Estimated by a model fitted to DFT

Calculations on a film of cubic LaCd (100) on rhombohedral MgCN$_{2}$ (11$\bar{2}$0) with estimated r2SCAN+rVV10 (remark: this method failed a lab check: work of separation) yield a work of separation of 1.1 J/m².

With estimated r2SCAN+rVV10, we obtain for a film of rock-salt ThP (100) on defect chalcopyrite ZnAl$_{2}$Te$_{4}$ (100) (remark: this method failed a lab check: work of separation) a work of separation of 0.7 J/m².

Calculations on P4/nmm LaOCl(001) on Pnnm OsP2(101) with estimated r2SCAN+rVV10 yield a work of separation of 0.7 J/m².

Calculations on a film of hexagonal Hf$_{5}$Ge$_{3}$ (10$\bar{1}$0) on rhombohedral Bi (01$\bar{1}$2) with estimated r2SCAN+rVV10 yield a work of separation of 2.3 J/m².

With estimated r2SCAN+rVV10, we obtain for a film of tetragonal CuAu (110) on rhombohedral Tl$_{2}$O (0001) (remark: this method failed a lab check: work of separation) a work of separation of 1.1 J/m².

With estimated r2SCAN+rVV10, we obtain for a film of V (110) on LaOCl (001) (remark: this method failed a lab check: a work of adhesion's change between two substrates) a work of separation of 0.9 J/m².

Calculations on a film of cubic ScPd$_{3}$ (100) on cubic TbHg (100) with estimated r2SCAN+rVV10 yield a work of separation of 3.4 J/m².

With estimated r2SCAN+rVV10, we obtain for a film of fcc Ac (111) on orthorhombic Ti$_{9}$Se$_{2}$ (100) a work of separation of 2.4 J/m².

Calculations on a film of monoclinic TaSb$_{2}$ (10$\bar{1}$) on wurtzite-derived Mg$_{2}$PN$_{3}$ (100) with estimated r2SCAN+rVV10 (remark: this method failed a lab check: work of separation) yield a work of separation of 0.6 J/m².

Calculations on a film of hexagonal LaGa$_{2}$ (0001) on WC-type MoP (10$\bar{1}$0) with estimated r2SCAN+rVV10 yield a work of separation of 3.2 J/m².

Calculations on a film of orthorhombic PtSi (011) on fergusonite GdNbO$_{4}$ (010) with estimated r2SCAN+rVV10 (remark: this method failed a lab check: work of separation) yield a work of separation of 1.1 J/m².

With estimated r2SCAN+rVV10, we obtain for a film of hexagonal Zr (10$\bar{1}$1) on cubic LaSe (100) a work of separation of 1.8 J/m².